Surrogate-model predictions for known or invented materials (not first-principles results)

an ML model of a dielectric-dependent hybrid with spin–orbit coupling run on PbZrxSn1−xO3 (x = 0.25)/lead hafnate heterojunction on KTaO3(001) (remark: this method failed a lab check) finished: Ec(second layer) - Ec(first layer) = -0.07 eV
an ML model of a dielectric-dependent hybrid with spin–orbit coupling run on KTa0.5Sb0.5O3/La0.5Bi0.5GaO3 on CaTiO3(001) (remark: this method failed a lab check) finished: Ec(second layer) - Ec(first layer) = -0.13 eV
an ML model of a dielectric-dependent hybrid with spin–orbit coupling run on β-(AlxGa1−x)2O3 (x = 0.375)/β-Al1.25In0.25Ga0.5O3 heterojunction on β-Al0.25Ga1.75O3(−201) (remark: this method failed a lab check) finished: Ec(second layer) - Ec(first layer) = 0.19 eV
an ML model of a dielectric-dependent hybrid with spin–orbit coupling run on KTaxNb1−xO3 (x = 0.5)/PbHfxTi1−xO3 (x = 0.75) heterojunction on LaScO3(001) (remark: this method failed a lab check) finished: Ec(second layer) - Ec(first layer) = 0.81 eV
an ML model of a dielectric-dependent hybrid with spin–orbit coupling run on β-AlxIn1−xGaO3 (x = 0.5)/β-AlInxGa1−xO3 (x = 0.25) heterojunction on β-In0.25Ga1.75O3(−201) (remark: this method failed a lab check) finished: Ec(second layer) - Ec(first layer) = 0.43 eV
an ML model of a dielectric-dependent hybrid with spin–orbit coupling run on lanthanum scandate/CaHfxSn1−xO3 (x = 0.75) heterojunction on KTa0.75Nb0.25O3(001) (remark: this method failed a lab check) finished: Ec(second layer) - Ec(first layer) = -0.09 eV
an ML model of a dielectric-dependent hybrid with spin–orbit coupling run on Sr0.5Pb0.5SnO3/PbTiO3 on SrZrO3(001) (remark: this method failed a lab check) finished: Ec(second layer) - Ec(first layer) = -0.26 eV
an ML model of a dielectric-dependent hybrid with spin–orbit coupling run on CaxPb1−xGeO3 (x = 0.5)/sodium antimonate heterojunction on SrGeO3(001) (remark: this method failed a lab check) finished: Ec(second layer) - Ec(first layer) = 0.21 eV
an ML model of a dielectric-dependent hybrid with spin–orbit coupling run on β-Al0.25In0.5Ga1.25O3/β-(AlxGa1−x)2O3 (x = 0.375) heterojunction on β-Al0.75In0.25GaO3(010) (remark: this method failed a lab check) finished: Ec(second layer) - Ec(first layer) = 1.08 eV
an ML model of a dielectric-dependent hybrid with spin–orbit coupling run on Ba0.5Sr0.5Zr0.25Hf0.75O3/SrZrxHf1−xO3 (x = 0.5) heterojunction on KTaO3(001) (remark: this method failed a lab check) finished: Ec(second layer) - Ec(first layer) = 0.26 eV
an ML model of a dielectric-dependent hybrid with spin–orbit coupling run on calcium stannate/K0.5Ag0.5Ta0.75Sb0.25O3 heterojunction on Ba0.5Pb0.5Hf0.25Ti0.75O3(001) (remark: this method failed a lab check) finished: Ec(second layer) - Ec(first layer) = -0.29 eV
an ML model of a dielectric-dependent hybrid with spin–orbit coupling run on La0.5Bi0.5ScO3/Ba0.5Pb0.5TiO3 on SrTiO3(001) (remark: this method failed a lab check) finished: Ec(second layer) - Ec(first layer) = -1.33 eV
an ML model of a dielectric-dependent hybrid with spin–orbit coupling run on YAlxIn1−xO3 (x = 0.25)/PbZrxHf1−xO3 (x = 0.5) heterojunction on YInO3(001) (remark: this method failed a lab check) finished: Ec(second layer) - Ec(first layer) = -1.27 eV
an ML model of a dielectric-dependent hybrid with spin–orbit coupling run on SrSnxTi1−xO3 (x = 0.5)/potassium niobate heterojunction on Sr0.5Pb0.5HfO3(001) (remark: this method failed a lab check) finished: Ec(second layer) - Ec(first layer) = -1.71 eV
an ML model of a dielectric-dependent hybrid with spin–orbit coupling run on β-Al1.5Ga0.5O3/β-AlGaO3 on β-In0.25Ga1.75O3(001) (remark: this method failed a lab check) finished: Ec(second layer) - Ec(first layer) = -0.37 eV
an ML model of a dielectric-dependent hybrid with spin–orbit coupling run on silver tantalate/KNbxSb1−xO3 (x = 0.75) heterojunction on Sr0.5Pb0.5Zr0.5Sn0.5O3(001) (remark: this method failed a lab check) finished: Ec(second layer) - Ec(first layer) = -0.72 eV
an ML model of a dielectric-dependent hybrid with spin–orbit coupling run on β-AlIn0.25Ga0.75O3/β-Al0.5In0.25Ga1.25O3 on β-AlGaO3(−201) (remark: this method failed a lab check) finished: Ec(second layer) - Ec(first layer) = -0.37 eV
an ML model of a dielectric-dependent hybrid with spin–orbit coupling run on β-Ga2O3/β-AlxIn1−xGaO3 (x = 0.5) heterojunction on β-Al0.25Ga1.75O3(001) (remark: this method failed a lab check) finished: Ec(second layer) - Ec(first layer) = -0.07 eV
an ML model of a dielectric-dependent hybrid with spin–orbit coupling run on BaxSr1−xTiO3 (x = 0.5)/Sr0.5Pb0.5Zr0.5Ti0.5O3 heterojunction on Ba0.5Sr0.5TiO3(001) (remark: this method failed a lab check) finished: Ec(second layer) - Ec(first layer) = 0.73 eV
an ML model of a dielectric-dependent hybrid with spin–orbit coupling run on Sr0.5Pb0.5Hf0.25Ti0.75O3/BaSnO3 on Ba0.5Pb0.5HfO3(001) (remark: this method failed a lab check) finished: Ec(second layer) - Ec(first layer) = -0.97 eV
an ML model of a dielectric-dependent hybrid with spin–orbit coupling run on lanthanum indate/lanthanum yttrium oxide heterojunction on NdGaO3(001) (remark: this method failed a lab check) finished: Ec(second layer) - Ec(first layer) = 1.68 eV
an ML model of a dielectric-dependent hybrid with spin–orbit coupling run on β-(AlxIn1−x)2O3 (x = 0.75)/β-Al0.25In0.25Ga1.5O3 heterojunction on β-Al0.75Ga1.25O3(001) (remark: this method failed a lab check) finished: Ec(second layer) - Ec(first layer) = -0.78 eV
an ML model of a dielectric-dependent hybrid with spin–orbit coupling run on β-Al0.25In0.25Ga1.5O3/β-(AlxGa1−x)2O3 (x = 0.625) heterojunction on β-Al0.75In0.5Ga0.75O3(001) (remark: this method failed a lab check) finished: Ec(second layer) - Ec(first layer) = 0.99 eV
an ML model of a dielectric-dependent hybrid with spin–orbit coupling run on KTaxNb1−xO3 (x = 0.5)/silver niobate heterojunction on Sr0.5Pb0.5Zr0.75Ge0.25O3(001) (remark: this method failed a lab check) finished: Ec(second layer) - Ec(first layer) = -0.28 eV
an ML model of a dielectric-dependent hybrid with spin–orbit coupling run on KxNa1−xTaO3 (x = 0.5)/K0.5Ag0.5Nb0.75Sb0.25O3 heterojunction on LaGaO3(001) (remark: this method failed a lab check) finished: Ec(second layer) - Ec(first layer) = -0.71 eV
an ML model of a dielectric-dependent hybrid with spin–orbit coupling run on barium stannate/La0.5Y0.5Ga0.5Sc0.5O3 heterojunction on LaScO3(001) (remark: this method failed a lab check) finished: Ec(second layer) - Ec(first layer) = 3.56 eV
an ML model of a dielectric-dependent hybrid with spin–orbit coupling run on lead titanate/yttrium scandate heterojunction on SrHf0.25Ti0.75O3(001) (remark: this method failed a lab check) finished: Ec(second layer) - Ec(first layer) = 3.28 eV
an ML model of a dielectric-dependent hybrid with spin–orbit coupling run on β-(AlxGa1−x)2O3 (x = 0.75)/β-(InxGa1−x)2O3 (x = 0.25) heterojunction on β-Al0.5Ga1.5O3(010) (remark: this method failed a lab check) finished: Ec(second layer) - Ec(first layer) = -2.05 eV
an ML model of a dielectric-dependent hybrid with spin–orbit coupling run on K0.5Ag0.5Nb0.75Sb0.25O3/YScO3 on K0.5Ag0.5Nb0.75Sb0.25O3(001) (remark: this method failed a lab check) finished: Ec(second layer) - Ec(first layer) = 3.57 eV
an ML model of a dielectric-dependent hybrid with spin–orbit coupling run on KNbO3/PbHf0.5Ge0.5O3 on NdGaO3(001) (remark: this method failed a lab check) finished: Ec(second layer) - Ec(first layer) = 1.10 eV
an ML model of a dielectric-dependent hybrid with spin–orbit coupling run on BaxPb1−xSnO3 (x = 0.5)/Ba0.5Pb0.5Sn0.25Ti0.75O3 heterojunction on SrTiO3(001) (remark: this method failed a lab check) finished: Ec(second layer) - Ec(first layer) = 0.04 eV
an ML model of a dielectric-dependent hybrid with spin–orbit coupling run on Y0.5Bi0.5LuO3/KNbO3 on CaSnO3(001) (remark: this method failed a lab check) finished: Ec(second layer) - Ec(first layer) = -2.29 eV